Estimates, from a fitted model

Columns: ML-estimated static dielectric constant ε_s; ML-estimated highest optical mode frequency [cm⁻¹]; ML-estimated incompressibility [gigapascals]; ML-estimated thermal conductivity [W/(m K)]
NbPrSr₂O₆ | 33 751 130 1.71
Mg₀.₉₆Fe₀.₀₄O | 11 469 166 17.5
PbMg₀.₃₄Nb₀.₆₆O₃ | 110 812 103 1.39
Ge2O8Sr2Ti | 21 895 81 1.83
IrDyO₃ | 13 646 212 5.5
Sr₀.₄₂Ca₀.₅₈TiO₃ | 360 796 172 3.31
K5SeBr9 | 6.9 225 13.2 0.478
trigonal TaSr₅P₃S₁₅ (space group #164) | 10 617 32.6 0.84